Estimates, from a fitted model

For each compound: ML-estimated band gap [eV]; ML-estimated enthalpy of formation ΔH_f [eV/atom]
Mn3Eu2O9: 1.57 -2.54
Hg2CuInS4: 0.82 -0.41
PrSeBr: 2.57 -2.23
ScAgRb2I6: 2.48 -1.34
C4H4Pd: 3.09 0.11
Sr3Bi2Te6: 0.59 -1.07
Sr2Cu1.94Ag0.06ZrS5: 1.50 -1.63
Rb2SnBr5.45I0.55: 2.26 -1.38
tetragonal Y2GdClO4 (P4/mmm, no. 123): 5.05 -3.69
CuDyO3: 1.40 -2.32
CdGa4As4O (R3m): 1.12 -0.60
KTe3O9: 2.54 -1.22
K0.96Rb0.04LiSe: 3.28 -1.41
Na6W6S2O25: 4.02 -2.11
HgRbBr3: 3.02 -1.19
orthorhombic Hf0.5BeSn0.5N2 (Pmc2_1, no. 26): 2.90 -0.97